Surrogate-model predictions

According to ML-estimated r²SCAN+rVV10, β-W (111) on a V₃Sn (111) substrate has a W_sep of 6.25 J/m².